Machine-learning estimates, not calculations

Crystal, Symmetry, Case, Method, Result
4H-carborundum, -, (F_C + In_C) complex, ML-estimated HSE06, association energy for (F_C–In_C)[3+] formed from F_C[3+] + In_C[0] (energy cost of separating the pair) 1.24 eV
α-aluminum(III) oxide, -, (Re_Al + Ti_Al) complex, estimated HSE06, association energy for neutral pair from neutral constituents (energy cost of separating the pair) 0.54 eV
elemental silicon, -, (Cu_i + Li_i) complex, ML-predicted HSE06, association energy for (Cu_i–Li_i)[+] formed from Cu_i[0] + Li_i[+] (energy cost of separating the pair) 0.2 eV
gallium monoarsenide, -, (As_Ga + Cr_i) complex, ML-estimated HSE06, association energy for neutral pair from neutral constituents (energy cost of separating the pair) 0.91 eV
indium monophosphide, -, (C_P + F_i) complex, estimated HSE06, association energy for Fermi level in the middle of the gap (energy cost of separating the pair) 0.37 eV
magnesium monoxide, -, (Re_Mg + Sc_Mg) complex, ML-predicted HSE06, association energy for (Re_Mg–Sc_Mg)[2+] formed from Re_Mg[+] + Sc_Mg[+] (energy cost of separating the pair) -0.3 eV
C-type scandium sesquioxide, -, (Cl_O + La_Sc) complex, ML-predicted HSE06, association energy for (Cl_O–La_Sc)[3+] formed from Cl_O[2+] + La_Sc[+] (energy cost of separating the pair) 0.3 eV
diamond (carbon), -, (Mg_C + N_i) complex, ML-HSE06, association energy for (Mg_C–N_i)[2+] formed from Mg_C[+] + N_i[+] (energy cost of separating the pair) 3.76 eV
wurtzite AlN, P63mc, Br on N's site next to Mn on Al's site, ML-HSE06, association energy for neutral pair from neutral constituents (energy cost of separating the pair) 3.36 eV
rhombohedral lanthanum aluminium oxide, R-3c, (Mg_La + K_i) complex, estimated HSE06, association energy for neutral pair from neutral constituents (energy cost of separating the pair) 5.57 eV
alpha-SnO, P4/nmm, C on O's site next to K on Sn's site, estimated HSE06, association energy for neutral pair from neutral constituents (energy cost of separating the pair) 0.49 eV
h-boron nitride, P6_3/mmc, (C_B + Ca_B) complex, surrogate HSE06, association energy for (C_B–Ca_B)[2+] formed from C_B[+] + Ca_B[+] (energy cost of separating the pair) 0.26 eV